# Estimates from a network trained on simulations

monoclinic Pt₅Se₄(001)/β-Mo₂N(001), lattice match 2 by ML-r2SCAN+rVV10 (remark: this method failed a lab check) => work of separation 2.14 J/m²
zinc-blende ZnTe(110)/cubic LuS(100), lattice match 2 by ML-r2SCAN+rVV10 (remark: this method failed a lab check) => work of separation 0.85 J/m²